Estimated by a model fitted to DFT

ML-r²SCAN+rVV10 predicts that cubic TmIn3(100) with a cubic ScSb(100) overlayer has a work per unit area to separate the interface into two free surfaces of 1.3 J m-2. ML-r²SCAN+rVV10 gives P6/mmm TiB2(10-11) on Pm-3m YAg(110) a work per unit area to separate the interface into two free surfaces of 2.7 J m-2. ML-r²SCAN+rVV10 gives orthorhombic BaPdS2(110) with a rhombohedral MgPSe3(0001) overlayer a work per unit area to separate the interface into two free surfaces of 0.3 J m-2. ML-r²SCAN+rVV10 gives rhombohedral Bi2Te2Se(0001) with a cubic Si(111) overlayer a work per unit area to separate the interface into two free surfaces of 0.9 J m-2. ML-r²SCAN+rVV10 predicts that Fm-3m NbC(100) on C2/m Lu2Si2O7(010) (remark: this method failed a lab check: work of separation) has a work per unit area to separate the interface into two free surfaces of 1.3 J m-2. ML-r²SCAN+rVV10 predicts that tetragonal NiF2(110) with a tetragonal TaNi2(112) overlayer (remark: this method failed a lab check: work of separation) has a work per unit area to separate the interface into two free surfaces of 1.3 J m-2. ML-r²SCAN+rVV10 predicts that Pm-3m LiTl(100) on Fm-3m PrH2(111) has a work per unit area to separate the interface into two free surfaces of 1.2 J m-2. ML-r²SCAN+rVV10 predicts that monoclinic LaNbO4(010) with a hexagonal ZnO(11-20) overlayer has a work per unit area to separate the interface into two free surfaces of 1.5 J m-2. ML-r²SCAN+rVV10 gives Fm-3m TaN(100) on Fm-3m Co2MnGe(100) a work per unit area to separate the interface into two free surfaces of 3.4 J m-2. ML-r²SCAN+rVV10 predicts that P6222 NbGe2(10-10) on Fm-3m Rb2SnCl6(100) (remark: this method failed a lab check: work of separation) has a work per unit area to separate the interface into two free surfaces of 0.4 J m-2. ML-r²SCAN+rVV10 predicts that an Os(0001)/rutile-type SiO2(100) stack (remark: this method failed a lab check: a work of adhesion's change between two substrates) has a reversible work per unit area to separate the interface into two free surfaces of 0.5 J m-2. ML-r²SCAN+rVV10 predicts that tetragonal Sn(100) with a cubic Rh(110) overlayer has a work per unit area to separate the interface into two free surfaces of 3.7 J m-2. ML-r²SCAN+rVV10 predicts that TiSi2(001) [Cmcm] with a hexagonal Zr(10-10) overlayer has a work per unit area to separate the interface into two free surfaces of 3.6 J m-2. ML-r²SCAN+rVV10 gives cubic MgSe(100) with a cubic AlP(100) overlayer a work per unit area to separate the interface into two free surfaces of 1.2 J m-2. ML-r²SCAN+rVV10 gives tetragonal BaCu2O2(001) with a cubic Pt(100) overlayer (remark: this method failed a lab check: work of separation) a work per unit area to separate the interface into two free surfaces of 1.9 J m-2. ML-r²SCAN+rVV10 predicts that rhombohedral CuInO2(11-20) with a cubic Al(100) overlayer (remark: this method failed a lab check: work of separation) has a work per unit area to separate the interface into two free surfaces of 1.9 J m-2.